Estimated by a model fitted to DFT

formula  theory  remark  work of separation [J/m^2]
SnF4(001) (I4/mmm)/NaBr(110) (Fm-3m)  estimated r2SCAN+rVV10  -  0.31
Ta(110) coating on Bi2O3(010) (bismite structure)  estimated r2SCAN+rVV10  this method failed a lab check: a work of adhesion's change between two substrates  2.17
CoPt(100) (P4/mmm)/TmMg(100) (Pm-3m)  estimated r2SCAN+rVV10  -  4.8
W(110) (Im-3m)/WC(11-20) (P-6m2)  estimated r2SCAN+rVV10  -  5.51
Pt3Si(11-1) (C2/m)/Ta2GaC(0001) (P63/mmc)  estimated r2SCAN+rVV10  -  5.4
NbAs2(20-1) (C2/m)/Cs2Se3(110) (Cmc21)  estimated r2SCAN+rVV10  this method failed a lab check: work of separation  0.62
Im-3m Li(100) on R-3m GaGeTe(0001)  estimated r2SCAN+rVV10  this method failed a lab check: work of separation  1.5
Y3Ge4(001) (Cmcm)/RbSmS2(0001) (R-3m)  estimated r2SCAN+rVV10  this method failed a lab check: work of separation  0.3
I4/mmm SnF4(001) on Pbca PdSe2(001)  estimated r2SCAN+rVV10  -  0.26
BiTi8O7(010) (Cmmm)/Li(110) (Im-3m)  estimated r2SCAN+rVV10  -  1.73
Ba2ZnAs2(010) (Ibam)/PbS(100) (Fm-3m)  estimated r2SCAN+rVV10  -  0.66
Fm-3m Co(100) on Pm-3m KMgH3(110)  estimated r2SCAN+rVV10  this method failed a lab check: work of separation  1.56